Properties predicted by machine learning for real and hypothetical materials (not first-principles results).

V3MoO8 (Cm) by ML-r2SCAN+rVV10 -> elastic constant C66 54 GPa
ZrSc2SiNiSn7 (Amm2) by ML-r2SCAN -> elastic constant C66 55 GPa
As5PdLa4 (P4/mmm) by ML-r2SCAN -> elastic constant C66 47 GPa
KHo(SiO3)2 (C2/c) by ML-r2SCAN -> elastic constant C66 51 GPa